Estimated by a model fitted to DFT

Within ML-estimated HSE06 hybrid DFT, a complex of vanadium replacing carbon and vanadium replacing silicon in 4H-SiC (P6$_3$mc) is found to have a pairing energy (($\mathrm{vanadium_{C}}$–$\mathrm{vanadium_{Si}}$)$^{1+}$ formed from $\mathrm{vanadium_{C}}^{1+}$ + $\mathrm{vanadium_{Si}}^{0}$, positive = bound) of 1.04 eV.
A complex of sulfur replacing oxygen and a sodium interstitial in beta-Ga$_2$O$_3$ (C2/m) was studied in ML-predicted HSE06 hybrid DFT, where its pairing energy (E$_F$ = E$_v$ + E$_g$/2, positive = bound) equals 0.03 eV.